Estimates from a network trained on simulations for real and hypothetical materials

We ran ML-r²SCAN+rVV10 on I41/amd WB(001) on P21/c As2Se3(010) and found that its shortest nearest-neighbour distance across the interface is 2.2 Å.